According to ML-DFT-HSE06, the point defect V_{Se} in Ag2AlBSe4 (I-4, tetragonal) (remark: further charges may be stable) has a (0/1-) defect level above the top of the valence band of 1.82 eV.

At the ML-DFT-r2SCAN level, Fe and Mn on each other's sites in MnFe8 (I4/mmm) (charge: 0) shows a total energy change on exchanging the positions of two nearby atoms of -0.21 eV.

According to ML-r²SCAN+rVV10, the Cu(111)–ZrSi(210) interface (remark: this method failed a lab check) has an ideal work of separation (W_sep) of 2.94 J m⁻².

At the ML-r²SCAN+U+rVV10 level, Cd2CoNiSbO10 (P-1, triclinic) shows a hole eff. mass of 4.1 m0.

According to ML-DFT-r2SCAN, a-Si0.39Sr0.28Sc0.17Hf0.16O1.635 (remark: a learned potential made the glass) has a DC dielectric constant of 10.7.

At the ML-DFT-HSE06 level, K2CrO4 (I41/amd) shows an estimated E_gap of 4.30 eV.

According to ML-DFT-HSE06, the (10-11) surface of diantimony tritelluride (P-3m1, trigonal) (from the bulk band edges) has an ionization energy of 4.76 eV.

According to ML-r²SCAN, quasi-harmonic to first order, FeCoGa (P-3m1, trigonal) has a r²SCAN orientation-averaged coefficient of linear thermal expansion at 300 K of 13.0 10⁻⁶/K.

At the ML-r²SCAN with HSE06's shift level, a-Fe0.6As0.19Sb0.21 (remark: a learned potential made the glass; this method failed a lab check) shows an estimated Tauc band gap of 2.13 eV.

According to ML-r²SCAN+rVV10 with HSE06 band edges, the RuO2(110)/single-layer MoSe2 contact (remark: this method failed a lab check) has a Schottky barrier Φ_n of 1.40 eV.

At the ML-PBEsol+U level, Ba2AlNbO6 (Pmc21) shows a static dielectric constant of 29.3.

At the ML-r²SCAN on a learned potential's paths level, C vacancy hopping in ZnGeC (P2_1/c, monoclinic) (path: the easiest) shows a migration energy barrier of 1.79 eV.

According to ML-r²SCAN on a learned potential's paths, N vacancy hopping in Cr3PdN (Pm-3m, cubic) (path: the easiest) has a migration energy barrier of 2.67 eV.

According to ML-DFT-r2SCAN, TcAu2Tl5 (P2_1/m, monoclinic) has an estimated E_gap of 0.00 eV.

At the ML-DFT-r2SCAN level, amorphous Al72B24Si4 oxynitride with 67% N (remark: a learned potential made the glass) shows a DC dielectric constant of 9.0.

According to ML-DFT-r2SCAN, the (001) surface of Ag2MnTiTe4 (I-42m, tetragonal) has an ionization energy of 5.56 eV.